{"compound": "Cd(H2AsO2)2", "space_group": "C2/c", "method": "ML-r2SCAN+rVV10 shifted to the HSE06 gap", "onset of direct absorption at 1 per μm [eV]": 5.61}
{"compound": "AlAs₀.₉₃₇₅Sb₀.₀₆₂₅–Zn₀.₃₁₂₅Mg₀.₆₈₇₅Se heterointerface, coherently strained to (001)-oriented GaSb", "method": "ML-HSE06+SOC", "estimated first layer's gap [eV]": 1.13}
{"compound": "(001)-oriented ZnBi₂SeS₃ surface", "space_group": "P2/m", "method": "ML-r2SCAN+rVV10", "estimated gap at face [eV]": 1.02}
{"compound": "Mg₂Ga₂Se₅", "space_group": "P-3m1", "method": "ML-r2SCAN+rVV10 shifted to the HSE06 gap", "birefringence at 589 nm": 0.122}